Estimated by a model fitted to DFT

compound & functional & remark & work of separation [J/m²] \\
\hline
P4/nmm PbBrF(001) on I41/amd YPO4(110) & surrogate r2SCAN+rVV10 & - & 0.32 \\
R-3c Al2O3(0001) on P63/mmc Na3P(0001) & surrogate r2SCAN+rVV10 & - & 2.15 \\
lutetium tantalate (010) [P2/c]/tellurium dioxide (110) [P41212] interface & surrogate r2SCAN+rVV10 & - & 0.65 \\
P-6m2 WC(10-10) on P4132 Ta3Al2C(100) & surrogate r2SCAN+rVV10 & - & 4.2 \\
Fm-3m La(111) on P63/mmc AgCoO2(0001) & surrogate r2SCAN+rVV10 & this method failed a lab check: work of separation & 3.58 \\
Nb5Se4(100) [I4/m]/HfSiS(001) [P4/nmm] interface & surrogate r2SCAN+rVV10 & - & 0.19 \\
C2/m TaSb2(10-1) on Fm-3m NdTe(100) & surrogate r2SCAN+rVV10 & - & 1.02 \\
ZrRh3(100) [Pm-3m]/lithium bromide (110) [Fm-3m] interface & surrogate r2SCAN+rVV10 & this method failed a lab check: work of separation & 0.96 \\
niobium gallium carbide (0001) [P63/mmc]/V3Sn(111) [Pm-3n] interface & surrogate r2SCAN+rVV10 & - & 4.73 \\
I41md NbP(101) on Imma Ca3GeO(110) & surrogate r2SCAN+rVV10 & this method failed a lab check: work of separation & 2.2 \\
Ni3Sn4(20-1) [C2/m]/thallium(0001) [P63/mmc] interface & surrogate r2SCAN+rVV10 & - & 1.35 \\
YIr2(110) [Fd-3m]/ruthenium dioxide (101) [P42/mnm] interface & surrogate r2SCAN+rVV10 & - & 3.3 \\